LaZrGe [P4/nmm, No. 129] (ML-estimated cell parameter c: 6.4 ångströms)